| compound | space group | case | theory | remark | result |
|---|---|---|---|---|---|
| Ti | P63/mmc | dilute Fe solute | ML-DFT (r2SCAN) | - | impurity solution energy relative to its pure element 0.6 eV |
| niobium chromium silicide (NbCrSi) | Pnma | (012) face | ML-DFT (r2SCAN) | - | work function 4.1 eV |
| Ta–Y–Fe glass (84 at.% Ta, 11 at.% Y and 5 at.% Fe) | - | - | ML-DFT (r2SCAN) | a learned potential made the glass | material density 14.1 g cm⁻³ |
| amorphous NbSiOx (Nb:Si = 71:29) | - | - | ML-r2SCAN+rVV10 | a learned potential made the glass | ΔE_f -2.9 eV atom⁻¹ |
| norrishite (Mn₂LiKSi₄O₁₂) | - | - | ML-r2SCAN+U | without LO-TO splitting | ω_max(Γ) 1122 cm^-1 |
| Hf-terminated SrHfO₃(101) (orthorhombic perovskite structure)–Y(0001) interface | - | - | ML-r2SCAN+rVV10 with HSE06 band edges | - | Schottky barrier to the conduction band 1.2 eV |
| GaAs₀.₃₁₂₅P₀.₆₈₇₅/GaP heterostructure (substrate: In₀.₁₂₅Ga₀.₈₇₅As(001)) | - | - | ML-HSE06+SOC | this method failed a lab check | valence band step from the second layer to the first layer 0.1 eV |
| ZrGeTe₃ | Fdd2 | - | ML-r2SCAN+rVV10 | - | predicted E_g 0.3 eV |
| CoFe electrode on a-HfO₂ | - | - | ML-DFT (r2SCAN) | a learned potential made the glass | unrelaxed work of separation 2.2 J/m² |
| Ir₁₈Ga₁₀Mn₂Zr₃Hf₃ | Pm | - | ML-DFT (r2SCAN) | - | plasma frequency ω_p 2.5 eV |
| (001)-oriented MgSeO₃·2H₂O surface | P2₁/c | from the bulk band edges | ML-hybrid DFT (HSE06) | - | ionization potential (IP) 8.0 eV |
| W₂NiRh₅ intermetallic | Pbam | - | ML-DFT (r2SCAN) | - | resistivity ρ at 300 K 28 μΩ cm |